{"compound": "LiF(100)/SrGd2O4(100) heterojunction", "method": "ML-r2SCAN+rVV10 with HSE06 band edges", "remark": "4f levels left out", "E_v(film) - E_v(substrate) [eV]": -4.1}
{"compound": "SrCN2(01-12)/BeS(110) heterojunction", "method": "ML-r2SCAN+rVV10 with HSE06 band edges", "E_v(film) - E_v(substrate) [eV]": -0.7}
{"compound": "CaIn2P2(0001)/GaAs(111)B heterojunction, fit 2", "method": "ML-r2SCAN+rVV10 with HSE06 band edges", "E_v(film) - E_v(substrate) [eV]": 0.2}
{"compound": "CuInS2(110)/rhombohedral LaAlO3(11-20) heterojunction", "method": "ML-r2SCAN+rVV10 with HSE06 band edges", "E_v(film) - E_v(substrate) [eV]": 2.7}
{"compound": "BiOBr(001)/BaZnOS(010) heterojunction", "method": "ML-r2SCAN+rVV10 with HSE06 band edges", "E_v(film) - E_v(substrate) [eV]": -1.7}
{"compound": "Pa-3 MgTe2(100) on P3221 SiO2(10-10)", "method": "ML-r2SCAN+rVV10 with HSE06 band edges", "E_v(film) - E_v(substrate) [eV]": 4.1}
{"compound": "AlO2H(100)/ferroelectric orthorhombic ZrO2(100) heterojunction", "method": "ML-r2SCAN+rVV10 with HSE06 band edges", "E_v(film) - E_v(substrate) [eV]": -0.2}
{"compound": "Rb2Te(110)/CsGeI3(11-20) heterojunction", "method": "ML-r2SCAN+rVV10 with HSE06 band edges", "E_v(film) - E_v(substrate) [eV]": 0.2}